Estimates from a network trained on simulations for known or invented materials.

With ML-DFT-HSE06, we obtain for an aluminum substitutional on germanium in Hg2Ge2AsP3 [#5] (remark: further charges may be stable) a (0/−1) level relative to the valence band maximum of 0.01 eV.
Calculations on a Ni (111)/AlN (10−10) stack with ML-r2SCAN+rVV10 with HSE06 band edges yield a Schottky barrier height for electrons of 3.22 eV.
Calculations on ZnS1−xSex (x = 0.6875)/ZnSe (substrate: GaAs(110)) with ML-HSE06 + spin-orbit coupling (remark: this method failed a lab check) yield a conduction-band edge of ZnSe above that of ZnS0.3125Se0.6875 of 0.06 eV.
Calculations on LaAg2NO4 [P2/c] with ML-DFT-r2SCAN (remark: without LO-TO splitting) yield a highest optical phonon frequency at Γ of 1243 cm⁻¹.
Calculations on PaW7N12 [#162] with ML-DFT-r2SCAN yield an estimated band gap of 0.00 eV.
With ML-DFT-r2SCAN, we obtain for Ca3Ag2Sb [#65] an estimated band gap of 0.00 eV.
With ML-r2SCAN with HSE06 band edges, we obtain for a zinc vacancy in ZnO [#186] (at the chemical potential limit most favorable to the defect) (remark: further charges may be stable) a defect formation enthalpy with the Fermi energy at midgap of 3.88 eV.
With ML-DFT-r2SCAN, we obtain for Ca6La6CoCu5Ag3 [#38] an estimated band gap of 0.00 eV.
Calculations on FeSbO2At [#166] with ML-r2SCAN+rVV10 yield a bulk modulus K of 57 GPa.
With ML-DFT-HSE06, we obtain for AlInGaP3 [#15] an enthalpy of formation of -0.47 eV/atom.
With ML-DFT-HSE06, we obtain for the (110) surface of CaLa2Ta2O9 [Cmc21] (from the bulk band edges) an E_vac − E_VBM of 6.89 eV.
Calculations on La3Ni8Sn [#160] with ML-DFT-r2SCAN yield an enthalpy of formation of -0.26 eV/atom.
With ML-DFT-r2SCAN, we obtain for Y2ErFe3Pd3 [#6] a bulk modulus K of 103 GPa.
Calculations on SrZr0.25Sn0.75O3/BiLuO3 on KTaO3(001) with an ML model of a dielectric-dependent hybrid + spin-orbit coupling (remark: this method failed a lab check) yield a valence-band edge of SrZr0.25Sn0.75O3 above that of BiLuO3 of -1.76 eV.
Calculations on β-Al0.25Ga1.75O3/β-Al0.75In0.5Ga0.75O3 on β-Al1.25In0.25Ga0.5O3(010) with an ML model of a dielectric-dependent hybrid + spin-orbit coupling (remark: this method failed a lab check) yield a conduction-band edge of β-Al0.75In0.5Ga0.75O3 above that of β-Al0.25Ga1.75O3 of -0.34 eV.
With ML-r2SCAN with HSE06 band edges, we obtain for a Sc3In contact on N-terminated diamond (100) (remark: this method failed a lab check) a Schottky barrier height for electrons of 3.53 eV.